Estimates for ideal, clean interfaces

rhombohedral Ga2O3(01-12)/orthorhombic HfGeTe4(010) interface by estimated r²SCAN+rVV10 => interfacial work of separation 0.29 J m⁻²
cubic Na(100)/cubic Nb3Te(100) interface by estimated r²SCAN+rVV10 => interfacial work of separation 1.11 J m⁻²